Estimates, from a fitted model

For each compound: ML-estimated bandgap [eV]; ML-estimated ΔH_f [eV atom⁻¹]
RbCaCl$_{3}$, 7.86 -2.62
K2CdSn2S6, 2.51 -0.88
Ga$_{1.75}$Sb$_{0.25}$Te$_{1.61}$Se$_{1.39}$, 1.39 -0.54
MnLaPS (P4/nmm), 0.93 -1.57
CeInS$_{3}$ (Pnma), 1.21 -1.59
WS1.8O0.2, 2.00 -0.92
CaMnI2O7, 3.40 -1.38
SrO$_{2.4}$F$_{0.6}$, 3.35 -2.22